Output of a DFT surrogate for known or invented materials.

[ML-r²SCAN+rVV10] CsYHgTe3 in Cmcm: electron DOS effective mass = 0.40 m_e
[ML-r²SCAN+U] trigonal MnSi2B2O8 in P321: electron DOS effective mass = 1.89 m_e
[ML-DFT-r2SCAN] monoclinic RbHoP4O12 in P21/c: electron DOS effective mass = 0.52 m_e
[ML-r²SCAN+U+rVV10] monoclinic K9Na3Cr4Br24 in P21/c: electron DOS effective mass = 5.7 m_e
[ML-r²SCAN+U+rVV10] triclinic C10H22TiS4O16P4 in P-1: electron DOS effective mass = 16.5 m_e
[ML-r²SCAN+rVV10] tetragonal CaMnNiF10 in P-421m: electron DOS effective mass = 9.4 m_e
[ML-r²SCAN+U] tetragonal Cs2Rb2BeCoCl8 in P-42m: electron DOS effective mass = 17.6 m_e
[ML-r²SCAN+rVV10] monoclinic K6Ba2LaU3Bi12 in C2/m: electron DOS effective mass = 4.6 m_e
[ML-r²SCAN+rVV10] monoclinic Cs2GeB4S9 in C2: electron DOS effective mass = 2.31 m_e
[ML-DFT-r2SCAN] Ba2Tl(OH)7 in C2/c: electron DOS effective mass = 0.58 m_e
[ML-r²SCAN+rVV10] monoclinic RbAcSiSe4 in P21/m: electron DOS effective mass = 1.40 m_e
[ML-r²SCAN+U] trigonal MgSO4 in P3121: electron DOS effective mass = 0.54 m_e
[ML-r²SCAN+rVV10] monoclinic Rb6Ni9Se14S2 in Pc: electron DOS effective mass = 2.36 m_e
[ML-r²SCAN+U] Zn2VO4 in P4122: electron DOS effective mass = 9.7 m_e
[ML-DFT-r2SCAN] rhombohedral Rb3In3RhO8 in R-3m: electron DOS effective mass = 3.3 m_e
[ML-DFT-r2SCAN] Ca5Pt2O9 in P321: electron DOS effective mass = 9.7 m_e
[ML-r²SCAN+rVV10] monoclinic NH6MgBr3Si in P2/c: electron DOS effective mass = 0.49 m_e
[ML-DFT-r2SCAN] BaGe15O31 in P1: electron DOS effective mass = 0.40 m_e
[ML-r²SCAN+rVV10] orthorhombic Na2PbI4 in Cmmm: electron DOS effective mass = 0.83 m_e
[ML-r²SCAN+rVV10] orthorhombic KLa2Cl7 in Cmmm: electron DOS effective mass = 17.5 m_e
[ML-r²SCAN+U+rVV10] triclinic CsMn2InCl6 in P1: electron DOS effective mass = 3.1 m_e
[ML-DFT-r2SCAN] SbBO3 in Pna21: electron DOS effective mass = 2.37 m_e
[ML-r²SCAN+rVV10] C9H7ClO2 in Cm: electron DOS effective mass = 6.6 m_e
[ML-r²SCAN+U] triclinic BaTc9N8O40 in P-1: electron DOS effective mass = 9.3 m_e
[ML-r²SCAN+rVV10] Ba(BrO3)2·H2O in Cc: electron DOS effective mass = 4.3 m_e
[ML-r²SCAN+rVV10] Cs6K6Ce3Sb8S24 in Cc: electron DOS effective mass = 13.8 m_e
[ML-r²SCAN+rVV10] tetragonal Cs2PaSI5 in I4mm: electron DOS effective mass = 20.5 m_e
[ML-r²SCAN+rVV10] trigonal Cs2LaNpS4 in P-3m1: electron DOS effective mass = 0.75 m_e
[ML-r²SCAN+rVV10] Sr5Sn5Se6S4 in C2/c: electron DOS effective mass = 0.60 m_e
[ML-r²SCAN+rVV10] triclinic C20H32BiN6O12 in P-1: electron DOS effective mass = 10.5 m_e
[ML-r²SCAN+rVV10] rhombohedral CsLiAl2Cl8 in R-3: electron DOS effective mass = 0.44 m_e